Surrogate-model predictions

When the Se_O–V_O complex in charge state +2 in HfO2 (P21/c) (monoclinic) is calculated with ML-r2SCAN, the long-range migration barrier is 2.83 eV.